Estimates from a network trained on simulations for known or invented materials (not first-principles results):

Within ML-r2SCAN meta-GGA, BaSrZn2B2 [P-6m2] is found to have a modulus of rigidity (G) of 21.7 GPa.
Within ML-r2SCAN with HSE06 band edges, Na vacancy in Na4Ta3NbO12 [R3] (remark: further charges may be stable) is found to have a charge-state transition level (0/-1) referenced to the VBM of 0.97 eV.